Surrogate-model predictions

Formula	System	Theory	Result
m-HfO2	Hf_O-Se_O pair	ML-predicted HSE06	stabilization energy of the pair in Hf_O(+4) + Se_O(0) → Hf_O–Se_O(+4) 1.28 eV
monoclinic ZrO2	single W atom replacing Zr and one Al atom in place of a host Zr atom on neighbouring sites	surrogate HSE06	energy released by the reaction Al_Zr(-1) + W_Zr(+2) → Al_Zr–W_Zr(+1) 0.74 eV
sapphire (Al2O3)	Cl_O-Co_i complex	surrogate HSE06	pair binding energy at total charge +1 0.38 eV
3C-SiC	P atom occupying a C site paired with interstitial H	ML-estimated HSE06	binding energy with the Fermi level at the valence band's top -0.39 eV